Surrogate-model predictions

Q: What does estimated HSE06 give for Br on Te's site next to interstitial Co in zinc-blende CdTe (F-43m)?
A: The defect-pair binding energy for Br_Te(+1) + Co_i(+1) + 2 e⁻ → Br_Te–Co_i(0) is -0.01 eV.

Q: What does ML-predicted HSE06 give for N on the O site beside Ca replacing an Al atom in θ-Al2O3?
A: The fixed-charge binding energy (q = +4) is 2.24 eV.

Task: estimate the ML-estimated HSE06 result for F on N's site next to interstitial Cl in wurtzite GaN (P63mc) (remark: shallow levels aren't counted).
Answer: thermodynamic +3/+1 level above the valence band 0.8 eV

Q: What does estimated r2SCAN give for lithium hopping via vacancies in NiSi2 (Fm-3m) (fluorite-type, on Ni's site, paired with a vacancy of Ni)?
A: The hopping barrier for long-range diffusion is 3.27 eV.

Task: estimate the surrogate HSE06 result for the first-neighbour pair formed by an interstitial F atom and Si at a site normally held by Ga in monoclinic Ga2O3.
Answer: neutral-state association energy 3.21 eV

Task: estimate the ML-HSE06 result for the Ca_Al-Cl_N pair in wurtzite AlN (remark: shallow levels aren't counted).
Answer: position of the +2/+1 level above the VBM 0.21 eV

Task: estimate the ML-estimated HSE06 result for titanium in place of one lanthanum atom paired with a Li_i interstitial in rhombohedral LaAlO3 (R-3c) (remark: shallow levels aren't counted).
Answer: +3/+2 thermodynamic level (from VBM) 0.02 eV

Q: What does estimated HSE06 give for Ga on W's site next to a vacancy of S in bulk 2H-WS2?
A: The complex binding energy for total charge -2 is 0.62 eV.

Task: estimate the ML-predicted HSE06 result for the S-on-N substitution and Cr at an interstitial site on neighbouring sites in beta-Si3N4.
Answer: binding energy (positive if they attract) (S_N(0) + Cr_i(0) → S_N–Cr_i(0)) 1.5 eV

Q: What does ML-predicted HSE06 give for the W-on-Hf substitution next to the Li interstitial in monoclinic HfO2 (P21/c) (remark: shallow levels aren't counted)?
A: The thermodynamic +3/+2 level above the valence band is 2.63 eV.

Q: What does surrogate r2SCAN give for Co_i carrying total charge +3 in Ge (diamond-cubic)?
A: The energy barrier for diffusion (excluding formation) is 0.72 eV.

Q: What does ML-HSE06 give for substitutional Mg on the Sn site as a nearest neighbour of substitutional Mg on the Sn site in litharge-type SnO?
A: The binding energy for Mg_Sn(0) + Mg_Sn(0) → Mg_Sn–Mg_Sn(0) is 0.23 eV.